Approximate values: calculated results with some random noise added.

Question: For the Ti–C complex (Ti(Ga)–C(O)) in β-Ga2O3 (remark: the host may rearrange around C_O–Ti_Ga(+5); C_O–Ti_Ga(+5) may not be converged), what is the binding energy (positive if they attract) (C_O(+4) + Ti_Ga(+1) → C_O–Ti_Ga(+5)) in approximate r2SCAN? Answer: about -1.66 eV.
For a vacancy of Si next to interstitial O in 4H-SiC (P63mc) (remark: v_Si–O_i can rearrange into a lower defect; v_Si can rearrange into a lower defect), we find the approximate r2SCAN binding energy (positive if they attract) (v_Si(0) + O_i(+1) → v_Si–O_i(+1)) to be 2.97 eV.
Question: For the F–F complex (F(O)–F(O)) in low quartz (SiO2), what is the binding energy (positive if they attract) (F_O(+1) + F_O(+1) → F_O–F_O(+2)) in approximate r2SCAN? Answer: -0.37 eV.
[approximate PBE0] The binding energy (positive if they attract) (Sc_Zr(-1) + Si_Zr(-1) → Sc_Zr–Si_Zr(-2)) for Sc on Zr's site next to Si on Zr's site in monoclinic ZrO2 (P21/c) (remark: some electrons of Sc_Zr–Si_Zr(-2) may be the host's own) is about 0.38 eV.
We report the approximate r2SCAN binding energy (positive if they attract) (Hf_La(+1) + v_O(+1) → Hf_La–v_O(+2)) for the vacancy–Hf complex (V(O)–Hf(La)) in hexagonal La2O3 as -0.07 eV.
For a system consisting of the Si–N complex (Si(Hf)–N(O)) in ferroelectric orthorhombic HfO2 (remark: some electrons of N_O–Si_Hf(-3) may be the host's own), the approximate r2SCAN binding energy (positive if they attract) (N_O(-1) + Si_Hf(-2) → N_O–Si_Hf(-3)) is about 0.1 eV.
With the approximate HSE06 functional, the binding energy (positive if they attract) (Fermi level at the conduction band's bottom) for the vacancy–vacancy complex (V(Mg)–V(Mg)) in rocksalt MgO (remark: v_Mg–v_Mg(-4) may not be converged) works out to -1.99 eV.
The binding energy (positive if they attract) (B_Si(-1) + H_i(+1) → B_Si–H_i(0)) for the H–B complex (H(i)–B(Si)) in beta-Si3N4, according to approximate HSE06, is 1.05 eV.
For a system consisting of the F–Mo complex (F(i)–Mo(In)) in bixbyite In2O3 (remark: F_i can rearrange into a lower defect), the approximate HSE06 binding energy (positive if they attract) (Mo_In(+1) + F_i(-1) → Mo_In–F_i(0)) is 0.7 eV.
The predicted binding energy (positive if they attract) (Al_Zr(-1) + Si_Hf(-2) → Al_Zr–Si_Hf(-3)) for the Si–Al complex (Si(Hf)–Al(Zr)) in HfZrO4 (Pc, an ordered alloy) (remark: some electrons of Al_Zr–Si_Hf(-3) may be the host's own; some electrons of Si_Hf(-2) may be the host's own), using approximate HSE06, is -0.28 eV.
For the P–C complex (P(Si)–C(Si)) in beta-Si3N4 (P63/m), approximate r2SCAN gives the binding energy (positive if they attract) (C_Si(0) + P_Si(-1) → C_Si–P_Si(-1)) as about 1.46 eV.
The approximate r2SCAN value of the binding energy (positive if they attract) (Be_Ga(-1) + Mn_Ga(+2) → Be_Ga–Mn_Ga(+1)) for the Mn–Be complex (Mn(Ga)–Be(Ga)) in hexagonal GaN is about 1.7 eV.
The approximate HSE06 prediction for the binding energy (positive if they attract) (O_i(-2) + O_i(-2) → O_i–O_i(-4)) of interstitial O next to interstitial O in α-Al2O3 (R-3c) (remark: O_i–O_i(-4) may not be converged) is about 0.11 eV.
Approximate HSE06 binding energy (positive if they attract) (Ca_Ga(0) + Si_Ga(+1) → Ca_Ga–Si_Ga(+1)) for the Si–Ca complex (Si(Ga)–Ca(Ga)) in wurtzite GaN (P63mc): about 0.21 eV.
Going by approximate PBE0, the binding energy (positive if they attract) (La_Zr(-1) + N_O(+3) → La_Zr–N_O(+2)) for the N–La complex (N(O)–La(Zr)) in HfZrO4 (Pc, an ordered alloy) should be about 0.61 eV.
Note that the approximate HSE06 binding energy (positive if they attract) (Li_Be(-1) + v_O(+2) → Li_Be–v_O(+1)) for the vacancy–Li complex (V(O)–Li(Be)) in wurtzite BeO (P63mc) is about 1.7 eV.
For a system consisting of the Li–Fe complex (Li(Ga)–Fe(Ga)) in beta-Ga2O3, the approximate HSE06 binding energy (positive if they attract) (Fe_Ga(0) + Li_Ga(-2) → Fe_Ga–Li_Ga(-2)) is about 0.04 eV.
Approximate HSE06 binding energy (positive if they attract) (Fermi level at mid-gap) for F on O's site next to Hf on Y's site in cubic Y2O3 (Ia-3): about -0.12 eV.
